Estimated by a model fitted to DFT

Task: estimate the ML-estimated r2SCAN+rVV10 result for I41md TaP(103) on R-3m HgIn(01-12).
Answer: ideal work of separation 1.25 J/m2

Q: What does ML-estimated r2SCAN+rVV10 give for a film of rock-salt PaN(111) on bcc W(110)?
A: The ideal work of separation is 4.43 J/m2.